Surrogate-model predictions

Formula	Space group	System	Functional	Remark	Result
fluorite CaF2	-	nearest-neighbor pair of an extra, interstitial Cl atom and Ga replacing a Ca atom	surrogate HSE06	shallow levels aren't counted	transition level above valence band (+1/0) 3.59 eV
zinc-blende InP	F-43m	nearest-neighbour pair of an interstitial Mn atom and a single Cd atom replacing In	ML-predicted HSE06	-	binding energy associated with Cd_In(-1) + Mn_i(+2) → Cd_In–Mn_i(+1) 0.91 eV